Surrogate-model predictions

formula; functional; remark; work of separation [J/m²]
Fm-3m ZrC(100) on Cmcm ScGe(010); estimated r2SCAN+rVV10; -; 1.84
film of Ag(110) on Ba3As2O8(01-12); estimated r2SCAN+rVV10; this method failed a lab check: work of separation; 0.63
film of rhombohedral LaAlO3(11-20) on orthorhombic BiVO4(010); estimated r2SCAN+rVV10; -; 1.02
film of Dy(0001) on TiGa3(112); estimated r2SCAN+rVV10; -; 2.74
film of Pt3Si(11-1) on Ti3AlC2(0001); estimated r2SCAN+rVV10; -; 5.1
P4/nmm BaHI(001) on I-42d AgAlTe2(101); estimated r2SCAN+rVV10; -; 0.17
I4/mmm Pt2Si(112) on I4/mcm Ta2Si(211); estimated r2SCAN+rVV10; -; 3.74
film of CuAl(11-2) on Ti3InN(100); estimated r2SCAN+rVV10; -; 2.7
film of BaZnOS(001) on Th3N4(0001); estimated r2SCAN+rVV10; -; 0.74
film of AlSb(110) on Si3Ge(112) [diamond structure (110)]; estimated r2SCAN+rVV10; -; 1.54
film of Sc2O3(100) on ZnAl2S4(100); estimated r2SCAN+rVV10; -; 2.14
film of ScSi(010) on YZn(110); estimated r2SCAN+rVV10; -; 2.05
film of Cr2AlC(0001) on Ti3AlC(100); estimated r2SCAN+rVV10; -; 4.73
film of Mo(110) on Al4C3(0001); estimated r2SCAN+rVV10; this method failed a lab check: work of separation; 2.16
I4/m Ti5Te4(110) on I4/mmm TiGa3(112); estimated r2SCAN+rVV10; -; 1.28
film of Ti(0001) on AgAlTe2(110); estimated r2SCAN+rVV10; this method failed a lab check: work of separation; 2.2